Wherever a method is named below, the value is a machine-learned estimate of what it would give, not a calculation or measurement. Some random noise has been added.

At the ML-predicted r2SCAN level, the relaxed work of separation for Cr(110)/Si2N2O(110) (sinoite structure) with 1.3e15 atoms/cm² of N between film and substrate (remark: not checked against measurements) is 1.0 J/m2.
In this work, the separation energy per unit area (after relaxation, impurity kept on the side that minimizes the energy) for Ir(001) in contact with Fe2P-type Pd2Si(0001) across an interface containing 12.9 atoms/nm² of C (remark: this method has passed no lab check, and failed one on pairs that react) at the ML-predicted r2SCAN+rVV10 level is 2.4 J/m2.
As for K(110)/TiN(110) (rock salt structure) with 2.6e14 atoms/cm² of C between film and substrate (remark: not checked against measurements), the relaxed separation energy per unit area with ML-predicted r2SCAN comes out at 1.1 J/m2.
According to ML-predicted r2SCAN, the relaxed separation energy per unit area for a layer of Pd(111) on a substrate of Si2N2O(110) (sinoite structure) with B at a dose of 3.0e14 cm^-2 sandwiched between them (remark: not checked against measurements) equals 2.01 J/m².
The relaxed work of separation (impurity left on the energetically preferred surface) for Ti2N(111) (anti-rutile structure) coated with Rh(001), with a sheet density of 6.2e14 Ti atoms per cm² at the boundary (remark: this method has passed no lab check, and failed one on pairs that react), according to ML-predicted r2SCAN+rVV10, is 3.2 J/m².
Our ML-predicted r2SCAN+rVV10 estimate of the relaxed separation work for a film of Cu(111) on Sr-ended SrMoO3(001) (cubic perovskite structure) with 12.7 B atoms per square nanometre at the interface (remark: this method has passed no lab check, and failed one on pairs that react) is 1.8 J/m2.
According to ML-predicted r2SCAN, the relaxed work of adhesion for SnO(001) (litharge structure) coated with Sn(100), with 0.71 ML of Cl at the boundary (remark: not checked against measurements) equals about 0.2 J/m².
Applied to the Os(0001)/ZrO2-ended BaZrO3(001) (cubic perovskite structure) junction incorporating 2/3 ML of Cl (remark: not checked against measurements), ML-predicted r2SCAN gives the relaxed separation work (lower of the values for leaving the impurity on the film or on the substrate) as 0.3 J/m2.
[ML-predicted r2SCAN+rVV10] The relaxed work of separation for the Ir(111)/fluorite-type CeO2(111) junction incorporating O impurities at 4.5e14 cm⁻² (remark: this method failed a lab check: a work of adhesion's change between two substrates) is 1.0 J/m2.
The ML-predicted r2SCAN+rVV10 functional places the relaxed work of adhesion for AgMg(110) in contact with α-MoB-type MoB(112) across an interface containing 10.4 atoms of H per square nanometre (remark: this method has passed no lab check, and failed one on pairs that react) at 1.6 J/m2.
For Ag(001) bonded to Sc2O3(110) (bixbyite structure) with F at 5.9 atoms per nm² in between (remark: not checked against measurements), ML-predicted r2SCAN gives the work of adhesion (energy per area to part the interface into relaxed surfaces, leaving the impurity where the energy is lower) as about 1.03 J/m2.
For the relaxed work of separation for the Ta(110)/C-ended Ti3AlC(111) (antiperovskite structure) boundary decorated with 0.58 ML of Cl (remark: not checked against measurements), the ML-predicted r2SCAN value is about 0.5 J/m2.
